Estimated by a model fitted to DFT

Compound, Space group, System, Theory, Result
rutile GeO2, -, nearest-neighbour configuration of the F-on-O substitution and the Ti_Ge substitutional defect, ML-estimated HSE06, binding energy (positive if they attract) (Fermi level at the valence band's top) 0.12 eV
anatase TiO2, I41/amd, interstitial titanium beside a Li_i interstitial, ML-HSE06, binding energy of the pair in charge state +5 -0.19 eV
diamond cubic Si, -, Au_Si-N_i pair, ML-HSE06, binding energy (Fermi level at the valence band's top) 0.91 eV
polar orthorhombic HfO2, -, substitutional Cu on the Hf site and the C interstitial on neighbouring sites, estimated HSE06, charge-conserving binding energy for Cu_Hf(-2) + C_i(+4) → Cu_Hf–C_i(+2) 3.15 eV
β-Si3N4, -, In_Si-Sn_Si pair, surrogate HSE06, complex binding energy for total charge +1 0.01 eV
germanium, -, Al_Ge-Cu_Ge pair, surrogate HSE06, binding energy of the -1 complex 0.33 eV
bixbyite In2O3, Ia-3, one In atom in an interstitial position adjacent to the O_i defect, ML-HSE06, binding energy of the pair in charge state +3 0.53 eV
"Hf0.5Zr0.5O2 in hafnia's polar orthorhombic form, with Hf and Zr in alternate (001) planes", -, Si_Hf-Cu_i pair, ML-predicted HSE06, E_B (neutral) 1.35 eV